Estimates, from a fitted model

# ML-estimated bandgap [eV]; ML-estimated melting point [K]
Au6 Cs1 Te2 (R$\bar{3}$m, No. 166): 1.16 960
CsAg2TeO6: 1.65 1075
Ag3 Eu3 In4 Te15 Tm3: 1.01 1208
S6 Se8 Sn1 V4 Zr3: 0.51 1354
ZnGa$_{0.5}$Al$_{1.5}$Se$_{4}$: 3.10 1423
Ho$_{2}$O$_{4}$Sr$_{0.25}$Ba$_{0.75}$: 5.10 2397
In$_{0.53}$Ga$_{0.47}$Bi$_{0.02}$As$_{0.98}$ (F$\bar{4}$3m, No. 216): 0.63 1160
Ge$_{0.97}$Si$_{0.03}$O$_{2}$ (P3$_{1}$21, No. 152): 5.43 1348
C$_{6}$S$_{1.88}$Se$_{0.12}$N$_{3}$F$_{8}$: 3.64 337
Ge$_{2}$Sb$_{1.9}$Bi$_{0.1}$S$_{5}$: 1.62 822
B1 C1 F4 Li6 N3: 5.60 931
Ba2 Be1 O6 W1: 3.60 2027
As1 Ga1 S9 Sm4: 2.30 1461
Dy1 Na1 Te2 (R$\bar{3}$m, No. 166): 2.15 1567
RbBi5Te8: 0.19 879
Ge1 In1 Na1 S4: 2.98 996